Properties predicted by machine learning for real and hypothetical materials (not simulated directly)

ML-r2SCAN and r2SCAN+rVV10 run on trigonal BaRa2Te3 in P-3m1 finished: static dielectric constant = 11.1
ML-r2SCAN meta-GGA run on triclinic Ba6Hf2N6ClF in P-1 finished: static dielectric constant = 20.8